Surrogate-model predictions

Within ML-estimated HSE06, the Cu$_\text{i}$-Ca$_\text{Si}$ complex in quartz (SiO$_2$) (#154) is found to have an E$_{bind}$ for neutral pair from neutral constituents (positive = bound) of 6.89 eV.

Be migration by the vacancy mechanism in GeO2 (P42/mnm) (rutile, on Ge's site, paired with a vacancy of Ge, charge -6) was studied in ML-predicted r²SCAN, where its migration barrier equals 2.25 eV.

Within ML-predicted HSE06, F on O's site next to interstitial Ga in beta-Ga2O3 (C2/m) (remark: shallow levels aren't counted) is found to have an ε(2+/4+) − E$_v$ of 3.04 eV.

Within estimated HSE06, the Cl$_\text{i}$-N$_\text{C}$ complex in 4H-SiC (remark: shallow levels aren't counted) is found to have an ε(0/2+) − E$_v$ of 1.69 eV.

Within ML-HSE06, the C$_\text{i}$-P$_\text{Si}$ complex in Si (remark: shallow levels aren't counted) is found to have an ε(0/+) − E$_v$ of 0.57 eV.

Within ML-predicted HSE06, the Si$_\text{Zr}$-B$_\text{Zr}$ complex in HfZrO$_4$ (#7) (long-range-ordered alloy) is found to have an E$_{bind}$ for neutral pair from neutral constituents (positive = bound) of 0.89 eV.

Within estimated HSE06, Al on Ga's site next to interstitial Li in zinc-blende GaP (F-43m) is found to have an E$_{bind}$ for neutral pair from neutral constituents (positive = bound) of -0.01 eV.

Within ML-r²SCAN, vacancy-assisted diffusion of substitutional Ta on Al sites in corundum Al$_2$O$_3$ (#167) (singly negative) is found to have a migration barrier of 2.75 eV.

Within ML-estimated r²SCAN, Mo$_\text{i}$ migration in anatase TiO$_2$ (#141) (net charge +4) is found to have a migration barrier of 1.72 eV.

Within surrogate r²SCAN, C$_\text{i}$ migration in InP (doubly negative) is found to have a migration barrier of 1.26 eV.

Nb migration by the interstitial mechanism in MoS2 (P63/mmc) (bulk 2H, charge +1) was studied in surrogate HSE06, where its migration barrier equals 1.33 eV.

Within ML-HSE06, the Cr$_\text{i}$-Ni$_\text{Hf}$ complex in monoclinic HfO$_2$ (#14) (remark: shallow levels aren't counted) is found to have an ε(-/0) − E$_v$ of 3.44 eV.

Within surrogate HSE06, the Va$_\text{Se}$-P$_\text{Se}$ complex in ZnSe is found to have an E$_{bind}$ for neutral pair from neutral constituents (positive = bound) of 1.22 eV.

Within ML-estimated HSE06, Hf on Ga's site next to Na on Ga's site in wurtzite GaN (P63mc) is found to have an E$_{bind}$ for neutral pair from neutral constituents (positive = bound) of 3.32 eV.

Within ML-HSE06, In on Zn's site next to W on Zn's site in zinc-blende ZnS (F-43m) is found to have an E$_{bind}$ for In$_\text{Zn}^{0}$ + W$_\text{Zn}^{-}$ -> (In$_\text{Zn}$–W$_\text{Zn}$)$^{-}$ (positive = bound) of 0.8 eV.

Vacancy-assisted diffusion of substitutional W on Sn sites in rutile SnO$_2$ (#136) (triply negative) was studied in ML-estimated HSE06, where its migration barrier equals 3.79 eV.